A fitted model's guesses for known or invented materials (not first-principles results):

Ca₂Ti₁₂Sn₂C₄O₃₇ (space group #9), point defect Hᵢ by ML-DD-RSH-CAM (remark: further charges may be stable) => acceptor ionization energy (-/0) 4.5 eV
YSc3S6 (space group Cmcm), Y vacancy by ML-r²SCAN with HSE06 band edges (remark: further charges may be stable) => acceptor ionization energy (-/0) 0.3 eV
WSe₂ (space group #194), vanadium-for-tungsten substitution by ML-r²SCAN+rVV10 with HSE06 band edges (remark: further charges may be stable) => acceptor ionization energy (-/0) 0.2 eV
YCuS₂ (space group #62), vanadium-for-yttrium substitution by ML-DD-RSH-CAM (remark: further charges may be stable) => acceptor ionization energy (-/0) 1.3 eV
Li₂Mg₂(SO₄)₃ (space group #60), point defect Cl_O by ML-HSE06 hybrid DFT (remark: further charges may be stable) => acceptor ionization energy (-/0) 4.0 eV
Ge₃N₄ (space group #159), point defect Ru_N by ML-r²SCAN with HSE06 band edges (remark: further charges may be stable) => acceptor ionization energy (-/0) 2.8 eV
Sr₂AlGeP (space group #11), point defect Ga_Ge by ML-HSE06 hybrid DFT (remark: further charges may be stable) => acceptor ionization energy (-/0) 0.3 eV
K₃Ag₃As₂ (space group #166), point defect V_Ag by ML-r²SCAN+rVV10 with HSE06 band edges (remark: further charges may be stable) => acceptor ionization energy (-/0) 0.8 eV